# Learned estimates of DFT results for possibly hypothetical materials

Within ML-r2SCAN, Y4AuSi3 [Pmm2] is found to have a bulk modulus K of 89 GPa.

Within ML-r2SCAN, LaPb3 in contact with 3C-SiC(001) is found to have an interface energy of 1.69 J/m^2.